Machine-learning estimates, not calculations

At the surrogate DFT-HSE06 level, a gallium-on-antimony antisite neighboring a substitutional selenium impurity at the antimony site in gallium antimonide shows an Eb for neutral defects (energy cost of separating the pair) of 1 eV.
At the surrogate DFT-HSE06 level, a cobalt interstitial neighboring a sodium interstitial in bixbyite indium oxide (#206) shows an Eb for neutral defects (energy cost of separating the pair) of -0.26 eV.
According to ML-predicted DFT-HSE06, a substitutional molybdenum impurity at the gallium site neighboring a nitrogen interstitial in gallium phosphide has an Eb for Fermi energy at mid-gap (energy cost of separating the pair) of 1.22 eV.
According to ML-predicted DFT-HSE06, a substitutional silver atom neighboring a substitutional sulfur atom in germanium has an Eb for Fermi energy at the conduction band edge (energy cost of separating the pair) of 1.47 eV.
According to ML-DFT-HSE06, a substitutional carbon impurity at the sulfur site neighboring a substitutional iron impurity at the zinc site in zinc blende ZnS (#216) has an Eb for Fermi energy at the valence band edge (energy cost of separating the pair) of 0.36 eV.
According to surrogate DFT-HSE06, a substitutional selenium impurity at the sulfur site neighboring a hydrogen interstitial in 2H-tungsten disulfide has an Eb for Fermi energy at the valence band edge (energy cost of separating the pair) of 0.12 eV.
According to ML-DFT-HSE06, a substitutional gallium impurity at the aluminum site neighboring a substitutional phosphorus impurity at the oxygen site in α-alumina (#167) has an Eb for Ga_Al^{0} + P_O^{+1} → (Ga_Al-P_O)^{+1} (energy cost of separating the pair) of 0.35 eV.
At the ML-DFT-HSE06 level, a substitutional magnesium impurity at the zinc site neighboring a manganese interstitial in zinc oxide shows an Eb for Mg_Zn^{0} + Mn_i^{+2} → (Mg_Zn-Mn_i)^{+2} (energy cost of separating the pair) of 0.06 eV.
At the surrogate DFT-HSE06 level, a substitutional fluorine impurity at the arsenic site neighboring a substitutional molybdenum impurity at the gallium site in gallium arsenide shows an Eb for F_As^{0} + Mo_Ga^{0} → (F_As-Mo_Ga)^{0} (energy cost of separating the pair) of 1.09 eV.
According to ML-estimated DFT-HSE06, a substitutional nitrogen impurity at the oxygen site neighboring a substitutional rhenium impurity at the scandium site in C-type scandium oxide has an Eb for Fermi energy at mid-gap (energy cost of separating the pair) of 1.59 eV.
According to surrogate DFT-HSE06, a substitutional beryllium impurity at the calcium site neighboring a substitutional chlorine impurity at the fluorine site in calcium fluoride (#225) has an Eb for Be_Ca^{+1} + Cl_F^{+2} → (Be_Ca-Cl_F)^{+3} (energy cost of separating the pair) of 1.1 eV.
According to estimated DFT-HSE06, a substitutional tantalum impurity at the hafnium site neighboring a substitutional titanium impurity at the hafnium site in monoclinic hafnium oxide has an Eb for neutral defects (energy cost of separating the pair) of 1.16 eV.
According to ML-predicted DFT-HSE06, a substitutional hafnium impurity at the gallium site neighboring a substitutional antimony impurity at the gallium site in gallium nitride has an Eb for neutral defects (energy cost of separating the pair) of -0.25 eV.
According to estimated DFT-HSE06, a substitutional beryllium impurity at the indium site neighboring a substitutional lanthanum impurity at the zinc site in IGZO (#10) (chemically ordered alloy) has an Eb for Be_In^{0} + La_Zn^{+1} → (Be_In-La_Zn)^{+1} (energy cost of separating the pair) of 0.62 eV.
At the surrogate DFT-HSE06 level, a substitutional lithium impurity at the indium site neighboring a lithium interstitial in indium phosphide shows an Eb for Li_In^{-2} + Li_i^{+1} → (Li_In-Li_i)^{-1} (energy cost of separating the pair) of 0.99 eV.
According to ML-DFT-HSE06, a substitutional boron impurity at the carbon site neighboring a substitutional germanium impurity at the silicon site in 3C-silicon carbide has an Eb for neutral defects (energy cost of separating the pair) of 0.2 eV.